Estimates for ideal, clean interfaces

Formula & Functional & Remark & Work of separation [J/m²] \\
\hline
ScTe(10-10) [P63/mmc]/RbHoS2(0001) [R-3m] junction & estimated r2SCAN+rVV10 & this method failed a lab check: work of separation & 0.3 \\
ZnF2(110) [P42/mnm]/MgF2(100) [P42/mnm] junction & estimated r2SCAN+rVV10 & - & 0.8 \\